{"compound": "Sc2UO6", "space_group": "P2/c", "method": "ML-r²SCAN", "remark": "without LO-TO splitting", "top zone-centre optical mode [cm-1]": 751}
{"compound": "europium carbodiimide", "space_group": "Pnma", "method": "ML-r²SCAN", "remark": "without LO-TO splitting", "top zone-centre optical mode [cm-1]": 2109}
{"compound": "Sr2GaAsO6", "space_group": "Fm-3m", "method": "ML-PBE0", "remark": "without LO-TO splitting", "top zone-centre optical mode [cm-1]": 793}
{"compound": "SbO2", "space_group": "P-1", "method": "ML-r²SCAN", "remark": "without LO-TO splitting", "top zone-centre optical mode [cm-1]": 788}